compound  space group  system  method  remark  result
MnNb4O11  P21/c, #14  -  ML-DFT-HSE06  -  estimated band gap 2.9 eV
cubic Mg2Sn (111)/orthorhombic GeSe (001)  -  -  ML-r2SCAN+rVV10 with HSE06 band edges  -  valence offset (film less substrate) 0.7 eV
GaSb2O4 (001)  P2/m, #10  -  ML-RPBE  -  adsorption energy of N by RPBE 1.9 eV
amorphous Hf45Al38Cr17 oxide  -  -  ML-r2SCAN with HSE06's shift  a learned potential made the glass; this method failed a lab check  estimated Tauc gap 4.0 eV
Sr3CoAlO6  P21/c  (010) surface, from the bulk band edges  ML-DFT-HSE06  -  ionization energy 4.3 eV
bilayer SbIrTe4  -  -  ML-r2SCAN+rVV10  this method failed a lab check  work of separation 0.45 J/m²
TiSe2–monolayer GeS interface  -  -  ML-r2SCAN+rVV10 with HSE06 band edges  this method failed a lab check  electron barrier 2.1 eV
Sr8Mn3Ta4O24  P-3m1, #164  -  ML-r2SCAN+U  -  estimated band gap 2.2 eV
LaCuAgSi2  I-4m2, #119  -  ML-DFT-PBEsol  -  estimated band gap 0.0 eV
AsS2O6 (100)  P42/mnm, #136  -  ML-DFT-r2SCAN  -  work function 6.2 eV
Na4Zn2AsP3O14  P42/mnm, #136  -  ML-DFT-r2SCAN  -  hole mass 6 m_e
amorphous HfSiO4–Zr3Cu interface  -  -  ML-DFT-r2SCAN  a learned potential made the glass  unrelaxed work of separation 2.6 J/m²